Q: What does ML-r²SCAN give for Y3ZnPd2Au in R-3?
A: The ⟨ε_2^inter⟩ (800–2500 nm) is 43.7.